Estimates for ideal, clean interfaces

estimated r2SCAN+rVV10 predicts that TiO<sub>2</sub> (110) (P4<sub>2</sub>/mnm) with a hexagonal HfB<sub>2</sub> (10-11) overlayer (remark: this method failed a lab check: work of separation) has a work of separation of 1.54 J/m².

estimated r2SCAN+rVV10 predicts that Pm-3m PrCd(100) on Fd-3m YPt2(111) has a work of separation of 3.16 J/m².

estimated r2SCAN+rVV10 gives Fm-3m NbN(100) on P-3m1 HfS2(0001) (remark: this method failed a lab check: work of separation) a work of separation of 1.22 J/m².

estimated r2SCAN+rVV10 predicts that hexagonal LaZn<sub>5</sub> (11-21) with a body-centered cubic Ta (110) overlayer has a work of separation of 3.12 J/m².

estimated r2SCAN+rVV10 predicts that L-Mg<sub>2</sub>NF (101) with a tetragonal MoO<sub>2</sub> (100) overlayer (remark: this method failed a lab check: work of separation) has a work of separation of 1.07 J/m².

estimated r2SCAN+rVV10 gives orthorhombic GeS (100) with a cubic RuAl (111) overlayer (remark: this method failed a lab check: work of separation) a work of separation of 3.22 J/m².

estimated r2SCAN+rVV10 predicts that the rutile-type TiO<sub>2</sub> (100)/Pt (111) interface (remark: this method failed a lab check: a work of adhesion's change between two substrates) has a work of separation of 0.7 J/m².

estimated r2SCAN+rVV10 predicts that tetragonal CdSiAs<sub>2</sub> (101) with a tetragonal AgInS<sub>2</sub> (101) overlayer has a work of separation of 0.57 J/m².

estimated r2SCAN+rVV10 gives orthorhombic La<sub>2</sub>TiO<sub>5</sub> (100) with an orthorhombic Sc<sub>2</sub>Se<sub>3</sub> (001) overlayer a work of separation of 1.87 J/m².

estimated r2SCAN+rVV10 predicts that cubic SiGe (110) with a cubic CsCl (110) overlayer has a work of separation of 0.31 J/m².

estimated r2SCAN+rVV10 gives body-centered cubic W (111) with a body-centered cubic V (110) overlayer a work of separation of 5.37 J/m².

estimated r2SCAN+rVV10 gives the Sr-terminated SrVO<sub>3</sub> (001)/Cu<sub>3</sub>Au (111) interface (remark: this method has passed no lab check, and failed one on pairs that react) a work of separation of 1.09 J/m².

estimated r2SCAN+rVV10 gives post-perovskite CaPtO<sub>3</sub> (010) with a hexagonal GaS (0001) overlayer a work of separation of 0.74 J/m².

estimated r2SCAN+rVV10 gives tetragonal CoSn<sub>2</sub> (100) with a monoclinic Ta<sub>2</sub>Se<sub>3</sub> (10-1) overlayer a work of separation of 0.58 J/m².

estimated r2SCAN+rVV10 gives face-centered cubic Au (100) with a cubic ThN (111) overlayer a work of separation of 3.69 J/m².

estimated r2SCAN+rVV10 predicts that orthorhombic Mo<sub>2</sub>C (010) with a tetragonal ZrH<sub>2</sub> (101) overlayer has a work of separation of 3.14 J/m².